Estimates, from a fitted model

For each compound: ML-estimated a-axis lattice constant [Å]; ML-estimated total thermal conductivity [W m⁻¹ K⁻¹]; ML-estimated highest phonon frequency ω_max [cm⁻¹]; ML-estimated Debye θ [K]; ML-estimated formation enthalpy [eV/atom]
Nd5V3 (I4/mcm, No. 140) | 9.48 1.88 210 168 0.07
CeMnO3 (P63cm) | 6.195 3.32 650 433 -3.0
CeSn3Ni2 (P6/mmm, No. 191) | 5.611 16.7 230 278 -0.55
Cs5Hg18.98Ni0.02 (I4/m, No. 87) | 9.15 7.6 110 86.5 -0.22
KScTe2 (R-3m, No. 166) | 4.267 1.98 230 212 -1.4
La1.9Ca0.1Ni1.67Cd (P4/mbm, No. 127) | 8.69 10.5 190 205 -0.32
LaTiRbO4 (P4/nmm, No. 129) | 3.987 1.66 780 394 -3.3
ZrSe0.16Te1.84 (P-3m1) | 4.056 2.22 230 189 -1.1
PbSn0.4Ti0.6O3 (P4mm, No. 99) | 4.086 2.23 720 308 -2.1
Y7AuBr12 (R-3, No. 148) | 10.49 0.75 240 175 -1.8
Li1.14Mg1.83Al4.74Ge1.17Ga0.06Fe12 (P6_3/m, No. 176) | 7.73 8.3 450 445 -0.22
HfHo3Sb5 (P63/mcm) | 8.67 9.0 190 234 -1.0
Er3Mo (P6_3/mmc, No. 194) | 6.37 6.6 160 201 -0.04
CsBa(FeSb)4 (P4/mmm, No. 123) | 4.256 1.70 250 222 -0.33
MgNi2Ge (Fm-3m) | 5.836 47.7 300 342 -0.39
Yb1.7Ni21B4.5Au1.5 (Fm-3m, No. 225) | 9.92 22.1 540 384 -0.28
TlSb0.5B0.5S2 (R-3m, No. 166) | 9.03 0.56 810 151 -0.39
Nd2Fe0.99Al0.01HoO6 (R-3c) | 7.51 2.93 660 426 -3.3
Mo0.77Pt0.23 (Im-3m, No. 229) | 4.943 18.4 260 361 -0.11
Ta0.26Nb1.74C (P-3m1, No. 164) | 3.649 32.6 660 456 -0.62
BaYSi4O10 (P4/ncc, No. 130) | 8.49 2.15 1100 500 -3.4
NaCdF3 (Pm-3m, No. 221) | 4.420 2.65 450 324 -2.6
Li2Pd(ICl2)2 (I4/mmm, No. 139) | 6.126 1.26 380 167 -1.1
MnCdAg2 (Fm-3m, No. 225) | 6.39 48.0 170 198 -0.04
CoPb(BO3)2 (R-3, No. 148) | 4.933 5.3 1200 458 -1.9
SrNb4O11 (P6_322, No. 182) | 6.41 2.43 880 387 -3.0
LiMn1.44Cr0.56O4 (Fd-3m, No. 227) | 8.49 3.35 650 522 -2.1
Li0.17La2Cu0.83O4 (I4/mmm, No. 139) | 4.020 3.17 630 389 -3.0
Ca4OF6 (P4_2/nmc, No. 137) | 6.61 3.86 460 498 -4.1
SrMg2P2 (P-3m1) | 4.335 6.8 320 423 -1.1
RbNiGaF6 (Fd-3m) | 9.28 2.29 610 363 -2.8
ScLiW3O8 (P3m1) | 5.834 5.00 840 433 -2.5